Estimates from a network trained on simulations for known or invented materials:

We ran ML-HSE06 on Ba2RhPd (Pmma) and found that its estimated energy gap is 0.00 eV.

When P63mc AlN(11-20) on R-3c MgCO3(10-14) is calculated with ML-r2SCAN+rVV10 (remark: this method failed a lab check), the work of interfacial separation is 1.00 J/m².

We ran ML-r²SCAN on Dy₃Al₆V₁₀C₁₄ (P3̄m1) and found that its intrinsic resistivity at 300 K is 54 μΩ·cm.

We ran ML-r²SCAN on Ge₂Pd₆Rh₇W₅ (Imm2) and found that its formation energy per atom is -0.20 eV atom⁻¹.

When Y₃PdIn₃Si₂ (P6̄2m) is calculated with ML-r²SCAN, the formation energy per atom is -0.74 eV atom⁻¹.

When Rh(111) on V2C(111) (ζ-Fe2N structure) is calculated with ML-r2SCAN+rVV10 (remark: this method failed a lab check), the work of separation (WoS) is 4.56 J/m².

We ran ML-r2SCAN+rVV10 on a-P₀.₇₈Li₀.₁₅K₀.₀₇O₂.₀₆ (remark: a learned potential made the glass) and found that its formation energy relative to the pure elements is -2.33 eV atom⁻¹.

When the In₀.₇₅Al₀.₂₅P–In₀.₃₇₅Al₀.₆₂₅Sb heterointerface on a (001) InP substrate is calculated with ML-HSE06+SOC (remark: this method failed a lab check), the valence band discontinuity ΔE_v (positive if higher in In₀.₇₅Al₀.₂₅P) is -1.21 eV.

We ran ML-r2SCAN with HSE06 band edges on Sn on Zn's site in ZnSn(BO3)2 (R-3) (in the growth that favours it most) (remark: further charges may be stable) and found that its defect formation enthalpy with the Fermi energy at midgap is -0.35 eV.

When Ba₄GaNi₄SnP₂ (Cmc2₁) is calculated with ML-r²SCAN, the bulk modulus K is 50.9 GPa.

We ran ML-r²SCAN on Ra₅LuO₆(0 0 1) surface (C2/m) and found that its E_vac − E_F is 2.57 eV.

We ran ML-r²SCAN on the (Mg_Sc + Sc_Mg) defect complex in Sc₂MgGe₂ (P4/mbm) (charge: 0) and found that its formation energy of a pair of neighbouring anti-site defects is 1.34 eV.